{"formula": "Pt(001) on Al-ended Ti2AlN(0001) (211 MAX structure)", "xc": "ML-r2SCAN+rVV10", "interface spacing [Å]": 1.9}
{"formula": "RuAl (110) bonded to zinc blende-type SiC (110)", "xc": "ML-r2SCAN+rVV10", "interface spacing [Å]": 1.9}